Surrogate-model predictions.

* a-Si-Al-Mg-Ta-O (cation ratio Si:Al:Mg:Ta = 42:27:23:8): ML-r2SCAN (remark: a learned potential made the glass) estimated band gap (tail states included) 4.22 eV